Surrogate-model predictions

With ML-predicted HSE06, we obtain for the Cd-La pair (Cd(Hf)–La(Hf)) in HfZrO4 [Pc, No. 7] (alloy with ordered site occupancy) (remark: shallow levels aren't counted) a transition level above valence band (-1/-3) of 1.45 eV.